crystal  theory  remark  electron barrier from the first layer into the second [eV]
KSb0.75Ta0.25O3–PbTiO3 heterointerface (substrate: KTa0.75Sb0.25O3(001))  an ML model of a dielectric-dependent hybrid + spin-orbit coupling  this method failed a lab check  1.02